| compound | functional | remark | electron barrier from SrHf0.5Ti0.5O3 into KSbO3 [eV] |
|---|---|---|---|
| SrHf0.5Ti0.5O3/KSbO3 on PrScO3(001) | an ML model of a dielectric-dependent hybrid + SOC | this method failed a lab check | -3.4 |